Compound & Symmetry & System & Theory & Remark & Transition level above valence band (+1/0) [eV] \\
\hline
Fr6Cs4Te6Se9 & P-1 & Se vacancy & ML-r2SCAN+rVV10 with HSE06 band edges & further charges may be stable & 0.37 \\
CdGa4P4S & R3m & substitutional In on the Cd site & ML-DFT-HSE06 & further charges may be stable & 2.24 \\
Ba2VN3 & Cmce & substitutional C on the N site & ML-DFT-HSE06 & further charges may be stable & 0.39 \\
ScSnS3 & C2/m & S vacancy & ML-r2SCAN+rVV10 with HSE06 band edges & further charges may be stable & 0.52 \\
LuAlO3 & R-3c & N on O's site & ML-DFT-HSE06 & further charges may be stable & 1.61 \\
Ca(BF4)F & C2/c & vacancy on the F sublattice & ML-DFT-HSE06 & further charges may be stable & 7.16 \\
Ba4Nb2O9 & P63/m & vacancy on the O sublattice & ML-DD-RSH-CAM & further charges may be stable & 4.74 \\
cadmium(II) selenide & P63mc & interstitial Cd & ML-DD-RSH-CAM & further charges may be stable & 2.05 \\
CdGeN2 & I-42d & interstitial H & ML-DFT-HSE06 & further charges may be stable & 2.02 \\
stannous sulfide & Pnma & substitutional Ni on the Sn site & ML-r2SCAN+rVV10 with HSE06 band edges & further charges may be stable & 0.01 \\
Bi7As9O23 & P1 & La on As's site & ML-r2SCAN+rVV10 with HSE06 band edges & further charges may be stable & 0.80 \\
Rb5CoSe4 & Cmc21 & Co on Se's site & ML-DFT-HSE06 & further charges may be stable & 0.99 \\
BaAg2MgV2O8 & P-3 & Ag-on-Mg antisite & ML-DFT-HSE06 & further charges may be stable & 0.49 \\
copper cadmium tin sulphide & I-42m & substitutional vanadium on the Cd site & ML-DFT-HSE06 & further charges may be stable & 0.78 \\
CsMgBi & P213 & Cs on Mg's site & ML-DFT-HSE06 & further charges may be stable & 0.29 \\
CsHgAlTe3 & P21/c & substitutional La on the Al site & ML-r2SCAN+rVV10 with HSE06 band edges & further charges may be stable & 0.23 \\
Cs3RuO3 & Cmcm & interstitial Cs & ML-DFT-HSE06 & further charges may be stable & 1.90 \\
Ca3Ga2P4 & C2/c & Ga-on-P antisite & ML-DD-RSH-CAM & further charges may be stable & 0.32 \\
NbS(SbS4) & P4/n & substitutional Cl on the S site & ML-r2SCAN with HSE06 band edges & further charges may be stable & 0.77 \\
In2MoO4(TeO3)2 & P21/c & substitutional C on the O site & ML-r2SCAN+rVV10 with HSE06 band edges & further charges may be stable & 2.59 \\
AlGaS2 & R-3m & H in an interstitial position & ML-r2SCAN with HSE06 band edges & further charges may be stable & 0.61 \\
Ca2Ge & Pnma & Sc on Ca's site & ML-DFT-HSE06 & further charges may be stable & 0.69 \\
Ca4Si2O7F2 & P21/c & substitutional La on the Ca site & ML-DD-RSH-CAM & further charges may be stable & 7.50 \\
Ga8Al7BiAs8P8 & P1 & vacancy on the Al sublattice & ML-DFT-HSE06 & further charges may be stable & 0.39 \\
Ba20Hf3Ti2As20 & C2/c & As vacancy & ML-DFT-HSE06 & further charges may be stable & 1.27 \\
CdInPS & R3m & Br on S's site & ML-DFT-HSE06 & further charges may be stable & 1.58 \\
cinnabar-type mercury(II) telluride & - & substitutional La on the Hg site & ML-DFT-HSE06 & further charges may be stable & 0.99 \\
GaAl3P4 & P-43m & substitutional O on the P site & ML-DFT-HSE06 & further charges may be stable & 1.68 \\
P4ON6 & Pnnm & substitutional Cl on the O site & ML-r2SCAN with HSE06 band edges & further charges may be stable & 2.75 \\
Rb2PdSe16 & P-4b2 & Se vacancy & ML-r2SCAN+rVV10 with HSE06 band edges & further charges may be stable & 0.26 \\
Ge8Te7Se & R3m & Se-on-Te antisite & ML-r2SCAN+rVV10 with HSE06 band edges & further charges may be stable & 0.01 \\
GeSbSe & Pnna & interstitial Ge & ML-r2SCAN with HSE06 band edges & further charges may be stable & 1.00 \\